formula, method, remark, electron injection barrier [eV]
"TiCu2Al/Si(111) contact, with interfacial Ba", ML-r2SCAN with HSE06 band edges, this method failed a lab check, 0.3
Sc3CoC4/ZnS(110) contact, ML-r2SCAN with HSE06 band edges, this method failed a lab check, 0.9
ScAl3/Si(110) contact, ML-r2SCAN with HSE06 band edges, this method failed a lab check, 0.4
"AuCu on Si(111), with segregated Y", ML-r2SCAN with HSE06 band edges, this method failed a lab check, 0.5
Rh3Te2/InAlP2(001) contact, ML-r2SCAN with HSE06 band edges, this method failed a lab check, 1.3
TiSe/InAlP2(001) contact, ML-r2SCAN with HSE06 band edges, this method failed a lab check, 1.2
Sc2Pt/N-terminated diamond(001) contact, ML-r2SCAN with HSE06 band edges, this method failed a lab check, 3.6
TiIr/InAlAs2(110) contact, ML-r2SCAN with HSE06 band edges, this method failed a lab check, 0.4
LaCu2 on AlN(000-1), ML-r2SCAN with HSE06 band edges, this method failed a lab check, 2.8
ZrGe/Ge(001) contact, ML-r2SCAN with HSE06 band edges, this method failed a lab check, 0.5
"FeGe on Si(110), with segregated Ge", ML-r2SCAN with HSE06 band edges, this method failed a lab check, 0.4
NbIr3 on AlGaN2(000-1), ML-r2SCAN with HSE06 band edges, this method failed a lab check, 2.1
Nb3Pt on AlP(110), ML-r2SCAN with HSE06 band edges, this method failed a lab check, 0.6
Sr5Ge3/Ge(110) contact, ML-r2SCAN with HSE06 band edges, this method failed a lab check, 0.6
LaPd5 on CdS(0001), ML-r2SCAN with HSE06 band edges, this method failed a lab check, -0.2
NiGa/c-BN(110) contact, ML-r2SCAN with HSE06 band edges, this method failed a lab check, 2.7
MoNi3/Ge(110) contact, ML-r2SCAN with HSE06 band edges, this method failed a lab check, 0.5
Mg2Y/ZnSe(001) contact, ML-r2SCAN with HSE06 band edges, this method failed a lab check, 0.5
"CaMg2/Si(001) contact, with interfacial Ti", ML-r2SCAN with HSE06 band edges, this method failed a lab check, 0.2
La/ZnO(0001) contact, ML-r2SCAN with HSE06 band edges, this method failed a lab check, -0.1
MnB on 4H-SiC(000-1), ML-r2SCAN with HSE06 band edges, this method failed a lab check, 1.2
Ti4P3/β-Ga2O3(100) contact, ML-r2SCAN with HSE06 band edges, this method failed a lab check, 0.1
TaRh3/AlSb(001) contact, ML-r2SCAN with HSE06 band edges, this method failed a lab check, 1.1
Ti2Ga3/diamond(001) contact, ML-r2SCAN with HSE06 band edges, this method failed a lab check, 3.8